Every entry in this file is a machine-learned estimate of what the listed functional would return, not a calculated or measured result. Some random noise has been added.

The ML-predicted HSE binding energy (positive if they attract) (between neutral defects) for Crᵢ–Hf(Ge) in zincblende Si₀.₅Ge₀.₅ (F-43m, ordered mixed crystal) is 1.6 eV.
Entry for Ru(0001) deposited over 13.0 Mn atoms per square nanometre on Ti-ended PbTiO3(100) (tetragonal perovskite type) (remark: this method failed a lab check: a work of adhesion's change between two substrates): ML-predicted r²SCAN+rVV10 impurity-modified work of separation = 2.96 J/m².
Entry for Rh(001)/B-ended NbB2(0001) (aluminium diboride type) with B at an areal density of 7.7 nm^-2 between film and substrate (remark: not checked against measurements): ML-predicted r²SCAN separation energy per unit area (after relaxation, impurity kept on the side that minimizes the energy) = about 2.3 J/m².
Density functional theory with ML-predicted HSE puts the binding energy (positive if they attract) (between neutral defects) for B in an interstitial position complexed with Nb in an interstitial position in monoclinic HfO2 at 0.0 eV.
System: a substitutional nitrogen dopant complexed with nickel in an interstitial position in Si-I; functional: ML-predicted HSE; pair binding energy (neutral pair from neutral constituents, isolated defects minus complex): about 1.04 eV.
